The ML-estimated maximum zone-centre phonon frequency of HoGaAg takes the value 189 cm⁻¹.
Bear in mind that CaTi0.85Zr0.15N2 has an ML-estimated energy gap of 2.7 electronvolts.
The ML-estimated high-frequency dielectric constant of InH3 (room temperature) is 3.49.
Table 1. Selected properties of ZrMoO4. ML-estimated bulk modulus: 175 GPa
"Cr3Bi2","ML-estimated volume per atom","17.02 Å³"
R-3m Ag0.0128Cu0.3072Bi2Se3 | ML-estimated band gap | 0.74 electronvolts
The room-temperature ML-estimated energy gap of Li0.9Zn0.2Ge1.8Ga0.1N3 is 3.3 eV.
Re: ML-estimated band gap of Rb3CoBr5
It's 3.37 eV.